Surrogate-model predictions

When a N interstitial next to a substitutional In dopant in Si is calculated with ML-estimated DFT-HSE06 (remark: shallow levels aren't counted), the (0/-) thermodynamic transition level above the valence band edge is 1.12 eV.
When P at the O position next to Mg at the Al position in θ-Al2O3 in C2/m, monoclinic is calculated with ML-predicted DFT-HSE06, the E_bind (EF at the VBM, isolated defects minus complex) is 3.58 eV.
We ran ML-estimated DFT-HSE06 on a Na interstitial next to Ba at the Hf position in o-HfO2 in Pca2_1, orthorhombic and found that its E_bind (EF at midgap, isolated defects minus complex) is 0.62 eV.
When a vanadium interstitial next to Cl at the C position in 4H-CSi in P6_3mc, hexagonal is calculated with surrogate DFT-HSE06, the E_bind ((Cl(C)-vanadium(i))^{5+} formed from Cl(C)^{3+} + vanadium(i)^{2+}, isolated defects minus complex) is -2.1 eV.